Surrogate-model predictions

rutile GeO2 [P42/mnm], Lu on Ge's site next to N on O's site by estimated HSE06 → binding energy (positive if they attract) (Lu_Ge(-1) + N_O(-1) → Lu_Ge–N_O(-2)) -0.91 eV
zinc blende indium phosphide [F4̄3m], sodium–oxygen complex (Naᵢ–O_P) by estimated HSE06 → binding energy (positive if they attract) (O_P(+1) + Na_i(+1) → O_P–Na_i(+2)) -0.16 eV
wurtzite aluminum nitride [P6₃mc], carbon–strontium complex (Cᵢ–Sr_Al) by ML-HSE06 → binding energy (positive if they attract) (Sr_Al(+1) + C_i(+2) → Sr_Al–C_i(+3)) 2.27 eV
diamond cubic Si [Fd-3m], N on Si's site next to interstitial Cr by ML-estimated HSE06 → binding energy (positive if they attract) (Fermi level at mid-gap) 1.53 eV